ML-r2SCAN+rVV10 predicts that Li$_2$SnBrCl$_3$ (space group #107) has a conduction-band effective mass of 0.39 m₀. ML-DFT-r2SCAN gives CsK$_2$Ga$_9$ (space group #119) a conduction-band effective mass of 0.247 m₀. ML-r2SCAN+rVV10 predicts that C$_{10}$H$_{14}$MgN$_4$O$_8$ (space group #2) has a conduction-band effective mass of 8.2 m₀. ML-DFT-r2SCAN predicts that Sr2AlSbO6 (space group R-3) has a conduction-band effective mass of 0.38 m₀. ML-DFT-r2SCAN gives Mo$_9$O$_{26}$Cl$_2$ (space group #8) a conduction-band effective mass of 1.37 m₀. ML-r2SCAN+rVV10 predicts that Fr$_3$Rb$_5$H$_8$ (space group #166) has a conduction-band effective mass of 0.45 m₀. ML-r2SCAN+U predicts that Sr2YCoO5 (space group P21/c) has a conduction-band effective mass of 39 m₀. ML-DFT-r2SCAN predicts that C$_4$H$_7$O$_2$N (space group #4) has a conduction-band effective mass of 4.3 m₀. ML-r2SCAN+rVV10 gives Ba$_6$HfTe$_2$Se$_4$S$_2$ (space group #91) a conduction-band effective mass of 0.66 m₀. ML-r2SCAN+rVV10 gives U2IBrO2 (space group P21) a conduction-band effective mass of 2.28 m₀. ML-r2SCAN+U predicts that TlCrWO$_6$ (space group #149) has a conduction-band effective mass of 0.74 m₀. ML-r2SCAN+rVV10 predicts that tetragonal AgInCl4 (space group #112) has a conduction-band effective mass of 0.48 m₀. ML-DFT-r2SCAN predicts that RbAlV6AsS11 (space group P21) has a conduction-band effective mass of 8.6 m₀. ML-r2SCAN, without spin-orbit coupling, over all directions predicts that BaGa$_2$Ta$_2$O$_9$ (space group #139) has a conduction-band effective mass of 0.68 m₀. ML-DFT-r2SCAN predicts that RaSrY$_2$O$_5$ (space group #166) has a conduction-band effective mass of 0.67 m₀. ML-r2SCAN+rVV10 predicts that Rb2La5Ag3O10 (space group P-421m) has a conduction-band effective mass of 0.98 m₀. ML-DFT-r2SCAN gives Hf$_7$VO$_{16}$ (space group #1) a conduction-band effective mass of 20.3 m₀. ML-HSE06 with spin-orbit coupling where it matters, over all directions predicts that CsRbSn2P2 (space group P3m1) has a conduction-band effective mass of 0.29 m₀. ML-DFT-r2SCAN predicts that Cs3KMg3Re2N8 (space group I4/m) has a conduction-band effective mass of 1.18 m₀. ML-r2SCAN+rVV10 predicts that Hg3MgSe4 (space group P-43m) has a conduction-band effective mass of 0.056 m₀. ML-r2SCAN+U predicts that Tl$_2$CoMnO$_6$ (space group #146) has a conduction-band effective mass of 0.35 m₀. ML-DFT-r2SCAN predicts that Sr$_3$BePtO$_6$ (space group #167) has a conduction-band effective mass of 7.0 m₀. ML-r2SCAN+rVV10 predicts that K$_2$NaInP$_2$ (space group #72) has a conduction-band effective mass of 0.228 m₀. ML-DFT-r2SCAN gives NaGaP (space group C2/m) a conduction-band effective mass of 0.31 m₀. ML-r2SCAN+rVV10 predicts that CdC2H3NO3·H2O (space group Pmn21) has a conduction-band effective mass of 1.07 m₀. ML-r2SCAN+rVV10 predicts that Cr$_2$Se$_2$S (space group #15) has a conduction-band effective mass of 1.12 m₀. ML-DFT-r2SCAN predicts that AcC$_6$N$_9$ (space group #9) has a conduction-band effective mass of 2.8 m₀. ML-r2SCAN+rVV10 gives Na$_2$SiI$_6$ (space group #162) a conduction-band effective mass of 0.64 m₀. ML-DFT-r2SCAN gives Sr$_3$Sc$_2$BiSbO$_{12}$ (space group #2) a conduction-band effective mass of 0.95 m₀. ML-r2SCAN+rVV10 predicts that K2RbAgSe2 (space group P-3m1) has a conduction-band effective mass of 0.269 m₀. ML-r2SCAN+rVV10 gives BaGa$_2$I$_6$ (space group #146) a conduction-band effective mass of 1.20 m₀. ML-DFT-r2SCAN gives AcTiTaO$_6$ (space group #5) a conduction-band effective mass of 6.9 m₀.